A fitted model's guesses for known or invented materials (not first-principles results).

With ML-DFT-r2SCAN, we obtain for amorphous Se86Mg14 oxynitride with 16% N (remark: a learned potential made the glass) a predicted gap with tail states of 2.6 eV.

With ML-DFT-r2SCAN, we obtain for melt-quenched amorphous strontium titanium tellurium oxide (Ti/(Sr+Ti+Te) = 0.35, Te/(Sr+Ti+Te) = 0.1) (remark: a learned potential made the glass) a predicted gap with tail states of 3.3 eV.

With ML-r2SCAN+D3, we obtain for melt-quenched amorphous Ga-Al-Sb-Se (11 at.% Al, 10 at.% Sb and 7 at.% Se, balance Ga) (remark: a learned potential made the glass) a predicted electronic gap not counting tail states of 1.6 eV.

With ML-DFT-HSE06, we obtain for amorphous Si97Al3 oxide (remark: a learned potential made the glass) a predicted gap with tail states of 6.3 eV.